Machine-learning estimates for possibly hypothetical materials (not calculations)

LuVO4 in I41/amd, (001) surface, from the bulk band edges / ML-r2SCAN / ionization energy 7.98 eV
LiRuF₆ in #148, (101̄4) surface, from the bulk band edges / ML-r2SCAN / ionization energy 9.38 eV
churchite-(Y) (YPO₄·2H₂O), (101̄) surface, from the bulk band edges / ML-r²SCAN+U / ionization energy 7.53 eV
CsCaBr3 in Pnma, (010) surface, from the bulk band edges / ML-HSE06 / ionization energy 7.13 eV
Ta₂Mn₈Al₇Bi₇O₄₁ in #55, (001) surface, from the bulk band edges / ML-r²SCAN+U / ionization energy 5.28 eV
AgSi₂(VO₄)₃ in #167, (101̄4) surface, from the bulk band edges / ML-HSE06 / ionization energy 8.35 eV
ZnGe(PO₄)₂ in #12, (101̄) surface, from the bulk band edges / ML-r2SCAN / ionization energy 8.54 eV
dicalcium silicide in #62, (001) surface, from the bulk band edges / ML-HSE06 / ionization energy 2.71 eV